These calculated values have been blurred a little, so none is exact

m-ZrO2, Mg substituting for Zr next to Si substituting for Zr; approximate HSE06 (remark: some electrons of Mg_Zr–Si_Zr(-3) may be the host's own); -2/-3 level relative to the VBM: 5.18 eV
monoclinic HfO2 [P21/c], complex of the Sr_Hf substitutional defect and a single Al atom replacing Hf at nearest-neighbour separation; approximate HSE06 (remark: the host may rearrange around Al_Hf–Sr_Hf(+1); a lower state of Al_Hf–Sr_Hf(+1) may be missing; the host may rearrange around Al_Hf–Sr_Hf(0)); (+1/0) level measured from the valence band maximum: 0.16 eV